# Learned estimates of DFT results for possibly hypothetical materials

ML-r²SCAN+rVV10 run on monoclinic ordered Ca3Sb1.5P0.5 (P21/c, monoclinic), temperature: 300 finished: isotropic average of the lattice thermal conductivity tensor at 300 K without isotopic disorder (phonon Boltzmann equation, r2SCAN meta-GGA) = 0.85 W m⁻¹ K⁻¹
ML-DFT (r2SCAN) run on crystalline AuTc on amorphous ZrO2 (remark: a learned potential made the glass; this method failed a lab check) finished: effective work function of the metal on the dielectric = 4.49 eV
ML-r²SCAN with HSE06 band edges run on hexagonal Na12Be3Zn8HgP12 (P6422, hexagonal), P vacancy (remark: further charges may be stable) finished: charge-state transition level (0/-1) referenced to the VBM = 1.20 eV
ML-hybrid DFT (HSE06) run on monoclinic LiGdP4O12 (P21/c, monoclinic) finished: estimated VBM–CBM gap = 7.62 eV
ML-DFT (r2SCAN) run on orthorhombic Ga2TiO2 (C2221, orthorhombic), (100) face finished: WF = 4.15 eV
ML-hybrid DFT (HSE06) run on amorphous Si22Ga14Te52Se12 (remark: a learned potential made the glass) finished: estimated electronic gap not counting tail states = 1.81 eV
ML-r²SCAN+rVV10 run on monoclinic Tl3CaZrPo4Cl (Cm, monoclinic) finished: estimated VBM–CBM gap = 0.56 eV
ML-DFT (r2SCAN) run on tetragonal EuMg2Au4 (I4/mmm, tetragonal), (211) face finished: specific surface energy = 0.94 J/m²
ML-r²SCAN+rVV10 run on amorphous Se25Ge24Te51 (remark: a learned potential made the glass) finished: density (d) = 5.04 g/cm³
ML-r²SCAN+rVV10 with HSE06 band edges run on Pm-3m SrHg(110) on R-3m RbNdSe2(10-14) (remark: this method failed a lab check; 4f levels left out) finished: Φ_Bn = 0.29 eV
ML-DFT (r2SCAN) run on crystalline Zr3Sc on amorphous HfO2 (remark: a learned potential made the glass) finished: W_sep (unrelaxed) = 4.08 J/m²
ML-DFT (r2SCAN) run on solid solution of mercury in tungsten at a temperature of 450 K finished: ΔG_seg at grain boundaries = -1.79 eV
ML-r²SCAN+rVV10 with HSE06 band edges run on MgH2 (110) [P42/mnm]/PbS (100) [Fm-3m] junction finished: VBM of MgH2 relative to PbS = -2.60 eV
ML-DFT (r2SCAN) run on crystalline Pd3Mo on top of a-ZrO2, interfacial oxygen 4.5 nm⁻² (remark: a learned potential made the glass) finished: W_sep (unrelaxed) = 2.69 J/m²
ML-r²SCAN+rVV10 run on B4C (010) [Cm] on a BaPd (010) [Cmcm] substrate (remark: this method failed a lab check) finished: work of separation (WoS) = 2.11 J/m²
ML-DFT (r2SCAN) run on tetragonal Ni2Bi (P4/nmm, tetragonal), neutral Ni vacancy, Ni-rich finished: ΔE_f = -0.11 eV
ML-hybrid DFT (HSE06) run on MgV2O6 (C2/m), Co on Mg's site (remark: further charges may be stable) finished: charge-state transition level (0/-1) referenced to the VBM = 3.70 eV
ML-r²SCAN with HSE06 band edges run on monoclinic C12H7N3OS (Cc, monoclinic), N-site Pd (remark: further charges may be stable) finished: charge-state transition level (+1/0) referenced to the VBM = 0.48 eV
ML-r²SCAN+rVV10 run on MnF2 (100) [P42/mnm] on a ZrS3 (001) [P21/m] substrate (remark: this method failed a lab check) finished: work of separation (WoS) = 0.24 J/m²
ML-HSE06 + SOC run on ZnTe–ZnTe heterointerface, strained to GaSb (001) (remark: this method failed a lab check) finished: VBM of the first layer relative to the second layer = 0.00 eV
ML-r²SCAN with HSE06's shift run on a-Sb-Te-S (31 at.% Te and 13 at.% S, balance Sb) (remark: a learned potential made the glass; this method failed a lab check) finished: estimated Tauc bandgap E_g = 0.47 eV
ML-DFT (r2SCAN) run on cubic GaHf7N8 (Fm-3m, cubic) finished: room-temperature resistivity = 37.5 μΩ-cm
ML-r²SCAN+rVV10 run on orthorhombic CaPdHf2O6 (Cmmm, orthorhombic), (021) face finished: ionization potential = 5.13 eV
ML-DFT (r2SCAN) run on hexagonal ZnMoC2 (P63/mmc, hexagonal) finished: E_form = 0.25 eV/atom
ML-r²SCAN+rVV10 run on RuAl2 (001) [Fddd] on a ZrPtGe (100) [Pnma] substrate, coincidence cell 2 (remark: this method failed a lab check) finished: work of separation (WoS) = 3.57 J/m²
ML-r²SCAN+rVV10 run on Y3As2Bi (P-3m1), (10-10) surface finished: WF = 3.81 eV
ML-r²SCAN+rVV10 run on orthorhombic B3H7 (Cmc21, orthorhombic) finished: valence-band hole effective mass = 3.21 m₀
ML-DFT (r2SCAN) run on orthorhombic Ba3Sc4Au4 (Immm, orthorhombic) finished: shear modulus G = 13.2 GPa
ML-r²SCAN+rVV10 run on triclinic Ba12La4PuU3N16 (P1, triclinic), (10-2) face finished: specific surface energy = 0.57 J/m²
ML-HSE06 + SOC run on In0.375Ga0.625As–Zn0.8125Cd0.1875Se heterointerface, strained to GaAs0.125P0.875 (110) (remark: this method failed a lab check) finished: VBM of In0.375Ga0.625As relative to Zn0.8125Cd0.1875Se = 1.06 eV
ML-r²SCAN+U run on rhombohedral TiPbO3 (R-3, rhombohedral), (0001) face, from the bulk band edges finished: ionization potential = 4.58 eV
ML-r²SCAN+rVV10 with HSE06 band edges run on single-layer ZrNCl/Tl (0001) (remark: this method failed a lab check) finished: Φ_Bn = 0.10 eV